Properties predicted by machine learning for real and hypothetical materials (not calculations):

formula, space group, method, dimensionless Fröhlich coupling strength for electrons
Cd2AlNbO6, "P21/c, No. 14", ML-DFT (r2SCAN), 1.8
Ag3Y3SiSe8, "P-4, No. 81", ML-r²SCAN+rVV10 and r²SCAN, 1.2